Approximate values from a learned model for materials that may not exist (not first-principles results).

Within ML-r2SCAN, Ag on 6H-SiC(0001) is found to have an areal energy density of the interface of 2.06 J m-2. Within ML-r2SCAN, NbRh in contact with BeTe (110) is found to have an areal energy density of the interface of 0.78 J m-2. Within ML-r2SCAN, ZrGa2 in contact with Si (110) is found to have an areal energy density of the interface of 0.82 J m-2. Within ML-r2SCAN, Nb4N5 on BP(110) is found to have an areal energy density of the interface of 2.19 J m-2. Y5Sn3 in contact with GaAs (001) was studied in ML-r2SCAN, where its areal energy density of the interface equals -0.95 J m-2. Within ML-r2SCAN, YGa6 on GaN(10-10) is found to have an areal energy density of the interface of 0.81 J m-2. MnSi in contact with InGaP2 (110) was studied in ML-r2SCAN, where its areal energy density of the interface equals 2.02 J m-2. ScB12 on diamond(111) was studied in ML-r2SCAN, where its areal energy density of the interface equals 2.39 J m-2. CoSi on GaP(001) was studied in ML-r2SCAN, where its areal energy density of the interface equals 1.81 J m-2. ZrBi in contact with AlGaN2 (10-10) was studied in ML-r2SCAN, where its areal energy density of the interface equals 0.20 J m-2. PtGe2 in contact with SiGe (001) was studied in ML-r2SCAN, where its areal energy density of the interface equals 0.70 J m-2. Within ML-r2SCAN, YGa2 on ZnSe(110) is found to have an areal energy density of the interface of -0.33 J m-2. Within ML-r2SCAN, Pt3Sn in contact with Si (110), with Pt segregated at the interface is found to have an areal energy density of the interface of -1.19 J m-2. Zr2Si on AlGaN2(10-10) was studied in ML-r2SCAN, where its areal energy density of the interface equals 0.17 J m-2. ErSi on InAs(110) was studied in ML-r2SCAN, where its areal energy density of the interface equals -0.28 J m-2. WIr in contact with BAs (001) was studied in ML-r2SCAN, where its areal energy density of the interface equals 1.53 J m-2. Within ML-r2SCAN, ZrCr2 in contact with Ge (001) is found to have an areal energy density of the interface of -0.11 J m-2. HfSi on GaAs(110) was studied in ML-r2SCAN, where its areal energy density of the interface equals 0.91 J m-2. TiPt3 on H-terminated diamond(111) was studied in ML-r2SCAN, where its areal energy density of the interface equals 0.80 J m-2. AuPb2 in contact with ZnTe (110) was studied in ML-r2SCAN, where its areal energy density of the interface equals 0.42 J m-2. Within ML-r2SCAN, CoSn2 in contact with BP (001) is found to have an areal energy density of the interface of 0.98 J m-2. PtAl2 on BP(001) was studied in ML-r2SCAN, where its areal energy density of the interface equals 1.32 J m-2. V2AlC in contact with SiGe (001) was studied in ML-r2SCAN, where its areal energy density of the interface equals 0.82 J m-2. CaSi in contact with InAs (110) was studied in ML-r2SCAN, where its areal energy density of the interface equals -0.59 J m-2.